The numbers that follow are not calculations or measurements: all are machine-learned estimates of what the specified method would give. Some random noise has been added.

If ML-estimated HSE06 is used for Bi on the Zn sublattice and an interstitial B atom in adjacent positions in the ZnSe lattice, the resulting binding energy (separated minus paired, all defects neutral) is about 1.89 eV.
For GeO2 (P42/mnm) with Ga substituting for Ge sitting right next to the Fe interstitial (remark: all defects neutral), the ML-estimated HSE06 pairwise binding energy is 3.77 eV.
In this work, the complex binding energy (sum of the two neutral formation energies minus that of the neutral pair) for a vacancy left by a missing S atom and Na occupying one W site side by side in monolayer WS2 at the ML-estimated HSE06 level is 2.1 eV.
For the nearest-neighbour pair of H occupying one S site and a single Pd atom replacing W in WS2 (P63/mmc), the pair binding energy (energy of the isolated neutral defects minus that of the neutral pair) expected from ML-estimated HSE06 is 1.7 eV.
We report the ML-estimated HSE06 neutral-pair binding energy (positive when the pair is more stable than its separate neutral parts) for one Pt atom in an interstitial position next to substitutional S on the O site in SrTiO3 as about 0.7 eV.
Entry for the Bi_O substitutional defect in the first coordination shell of a single C interstitial in rutile TiO2: ML-estimated HSE06 association energy (energy released on pairing, with all species neutral) = -0.36 eV.
The ML-estimated HSE06 prediction for the neutral complex binding energy of cuprite Cu2O with a single Fe interstitial sitting right next to P at a site normally held by O is about 2.11 eV.
For the nearest-neighbour pair of an interstitial vanadium atom and the Ge-on-Zn substitution in zinc-blende ZnS, the pair binding energy (neutral charge states, negative if unbound) expected from ML-estimated HSE06 is 2.50 eV.
ML-estimated HSE06 puts the defect binding energy (pair and separate parts all uncharged, positive means bound) for the H interstitial in the first coordination shell of one S atom in place of a host As atom in zinc-blende GaAs at about 0.07 eV.
Question: For the first-neighbour pair formed by a single Zn interstitial and an extra Cl atom between lattice sites in AlAs, what is the neutral-pair binding energy in ML-estimated HSE06? Answer: 1.2 eV.
The table lists the ML-estimated HSE06 defect-pair binding energy (all species neutral, positive for attraction) for the Ru adatom directly beside a single Zr adatom in monolayer WS2 as 2.8 eV.
The entry for the Ge-on-Zn substitution and the As_Ga substitutional defect side by side in InGaZnO4 (P2/m) records the ML-estimated HSE06 pair stabilization energy (energy saved by combining two neutral defects into a neutral complex) as 0.7 eV.
